# ML estimates for known or invented materials (not first-principles results)

## PdPt2(1 1 1) surface (Fd-3m, no. 227)
ML-RPBE results
oxygen adsorption energy calculated with the RPBE functional: 1.27 eV

## CuIr2Hf4(1 1 1) surface (Fd-3m, no. 227)
an ML model of the study of adsorption in HSE06+D4 (starting from r²SCAN's structures) results
OH adsorption energy (HSE06+D4): -2.51 eV

## NiIr3Ge4 (Pm), (001) surface
an ML model of the study of adsorption in HSE06+D4 (starting from r²SCAN's structures) results
CO adsorption energy (HSE06+D4): -1.76 eV

## NbRh2B (I4/mmm), (001) surface
an ML model of the study of adsorption in HSE06 (starting from r²SCAN's structures) results
E_ads(H) from HSE06: -0.63 eV

## HfZr2Zn5Ni2Rh2 (P6/mmm), (0001) surface
ML-r²SCAN results
E_ads of COOH (r2SCAN): -2.01 eV

## AlP2(2 0 -1) surface (C2/m, no. 12)
ML-r²SCAN results
Cl adsorption energy (r2SCAN): -0.67 eV

## Sr6GaN2 (C2/m), (001) surface
an ML model of the study of adsorption in HSE06 (starting from r²SCAN's structures) results
E_ads(O) from HSE06: -2.09 eV

## GaGeP2Os2Se2S4(1 1 -1) surface (P-1, no. 2)
ML-RPBE results
hydrogen adsorption energy calculated with the RPBE functional: -0.38 eV

## IrScSb(1 1 0) surface (F-43m, no. 216)
ML-RPBE results
sulfur adsorption energy calculated with the RPBE functional: -1.91 eV

## Sn3ZnCa(1 1 2) surface (I4mm, no. 107)
ML-RPBE results
oxygen adsorption energy calculated with the RPBE functional: -0.24 eV

## Sn2AlBa2(1 3 0) surface (Ibam, no. 72)
ML-r²SCAN results
E_ads of OOH (r2SCAN): 1.80 eV

## WCaB3(1 3 1) surface (Cmcm, no. 63)
ML-r²SCAN results
Cl adsorption energy (r2SCAN): -2.65 eV